Estimates, from a fitted model

Columns: ML-estimated bandgap [eV]; ML-estimated formation enthalpy [eV/atom]; ML-estimated Debye temperature [K]
KGe5FeO12 is 3.2 -1.9 374
InP3S9 is 2.7 -0.38 210
FeBiS3 is 0.57 -0.43 225
In0.1Ga0.92As0.9P0.08 is 1.4 -0.40 330
As0.85I3P0.15 is 2.2 -0.13 109
Li4AlH4I3N2 is 4.6 -0.9 195
P0.98GaBi0.02 is 2.1 -0.50 429
ZnAlSbS is 1.5 -0.62 296
Nb2Fe0.75Co0.25O6 is 1.7 -2.6 508
Ge0.95Si0.05Te is 0.68 -0.21 212
Cs3Eu3GeI2Cl9 is 2.7 -2.2 150
Sr1.98Ba0.02CaWO6 is 3.6 -3.0 416
Pr2Ag6SnSO11 is 2.3 -1.6 262
Er4TeS7 is 1.9 -1.9 256
Rb2SnI2Br4 is 1.9 -1.3 115
Ba2I0.06Bi6.94HO14 is 2.5 -1.5 207
GaCuPO5 is 3.3 -2.1 437
Al0.2Ga0.8Sb0.9P0.1 is 1.0 -0.26 285
Ce4Te6.4S0.6 is 0.72 -1.7 203
SrNa2ZrO4 is 5.3 -2.9 487
Ba0.2Sr1.8SnO4 is 4.5 -2.8 444
Ca0.25Sr0.75B4O7 is 8.5 -2.9 748
AgC5O4N2H6Br is 3.1 -0.44 237
Rb0.95K0.05Br is 7.0 -2.0 136